# Surrogate-model predictions for possibly hypothetical materials

ML-DFT-r2SCAN predicts that monoclinic Ba6Si3B4C2 (space group Cm) (remark: without LO-TO splitting) has a maximum zone-center phonon frequency (no LO-TO splitting) of 1555 cm-1.
ML-DFT-r2SCAN predicts that monoclinic ZrNF (space group P2_1/c) (remark: without LO-TO splitting) has a maximum zone-center phonon frequency (no LO-TO splitting) of 778 cm-1.
ML-DFT-r2SCAN predicts that trigonal Fe6ZnPb2S14 (space group P3) (remark: without LO-TO splitting) has a maximum zone-center phonon frequency (no LO-TO splitting) of 390 cm-1.
ML-r²SCAN0 gives monoclinic RbLuYSbO6 (space group C2) (remark: without LO-TO splitting) a maximum zone-center phonon frequency (no LO-TO splitting) of 705 cm-1.
ML-DFT-HSE06 gives HfSeO5 (space group Pbca) (remark: without LO-TO splitting) a maximum zone-center phonon frequency (no LO-TO splitting) of 1028 cm-1.
ML-DFT-r2SCAN gives monoclinic MgCr3O9 (space group Cc) (remark: without LO-TO splitting) a maximum zone-center phonon frequency (no LO-TO splitting) of 1046 cm-1.
ML-r²SCAN+rVV10 predicts that tetragonal CaGa2Cl8 (space group I4_1/acd) (remark: without LO-TO splitting) has a maximum zone-center phonon frequency (no LO-TO splitting) of 405 cm-1.
ML-r²SCAN+rVV10 predicts that trigonal TiSeO (space group P3m1) (remark: without LO-TO splitting) has a maximum zone-center phonon frequency (no LO-TO splitting) of 539 cm-1.